This document contains no calculations or measurements, only machine-learned estimates of what each named method would give. Some random noise has been added.

For the separation energy per unit area (after relaxation, impurity kept on the side that minimizes the energy) of V (110) bonded to polar orthorhombic hafnia-type ZrO₂ (110) with 10.8 atoms/nm² of Zr in between (remark: this method failed a lab check: a work of adhesion's change between two substrates), estimated r2SCAN+rVV10 yields 2.2 J m⁻².
Turning to substitutional phosphorus complexed with an interstitial sodium atom in α-Ge, the estimated hybrid DFT (HSE06) E_bind for neutral defects (> 0 is attractive) amounts to 0.4 eV.
For the (Zn$_\text{i}$ + F$_\text{Si}$) complex in diamond cubic silicon, the E$_{b}$ for neutral pair from neutral constituents (positive = bound) at the estimated hybrid DFT (HSE06) level of theory is 3.5 eV.
In estimated DFT (r2SCAN), the segregation energy associated with Sc on Ge (110) with a substitutional Se atom at the interface (remark: an idealized interface) is about -3.2 eV.
Turning to an interface holding O at 0.60 monolayer coverage between Sn (100) and NbN (001) (remark: this method has passed no lab check, and failed one on pairs that react), the estimated r2SCAN+rVV10 relaxed film-substrate work of separation amounts to 0.74 J m⁻².
Estimated hybrid DFT (HSE06) | the C_i–Sb_Si complex in diamond cubic silicon (Fd-3m) | binding energy (positive if they attract) (between neutral defects) | 0.5 eV
Using estimated DFT (r2SCAN), we find that the impurity-modified work of separation for bixbyite-type In₂O₃ (110) coated with Sc (0001), with 2.8 atoms of O per square nanometre at the boundary (remark: not checked against measurements) is about 5.4 J m⁻².
The short answer is that the estimated DFT (r2SCAN) solute segregation energy (energy with the dopant at its preferred interface site less that with it in the semiconductor) for one vanadium atom in an interstitial position at the interface of Ge (001) with an overlayer of Nb₅Si₃ (remark: an idealized interface) is about -3.6 eV.
The binding energy (positive if they attract) (between neutral defects) for a pair made of Mn substituting for Mg and Ba substituting for Mg in B1 MgO, according to estimated hybrid DFT (HSE06), is 1.1 eV.
The estimated hybrid DFT (HSE06) number for the binding energy (positive if they attract) (between neutral defects) of a nearest-neighbor Li_{Ge}–La_{Ge} pair in α-Ge is 2.71 eV.
Turning to an interface between Ca and Si (110) containing N at an interstitial site (remark: an idealized interface), the estimated DFT (r2SCAN) interfacial dopant segregation energy amounts to -3.35 eV.
For the binding energy of the complex (neutral pair from neutral constituents, isolated defects minus complex) of a pair made of As at the S position and Cl at the S position in 2H-WS<sub>2</sub> (P6<sub>3</sub>/mmc, no. 194), estimated hybrid DFT (HSE06) yields 1.3 eV.
Property: segregation energy per dopant atom; system: RhSi on SiGe (110) with Se at a site normally held by Si at the interface (remark: an idealized interface); estimated DFT (r2SCAN) value: -1.6 eV.
In the case of the CaGe₂/Si (111) interface with interstitial Sc (remark: an idealized interface), the energy of segregation (dopant at the optimal interface site minus dopant in the semiconductor) from estimated DFT (r2SCAN) is -0.4 eV.
